# Predictions of a model fitted to DFT for real and hypothetical materials (not first-principles results)

(0001) K2Ni2PSe5 surface (R3m, No. 160)
functional: ML-r²SCAN
half the trace of the surface stress tensor (tensile positive): 0.20 N/m

Lu2IBr5 (Fdd2), (201) surface
functional: ML-r²SCAN
half the trace of the surface stress tensor (tensile positive): 0.14 N/m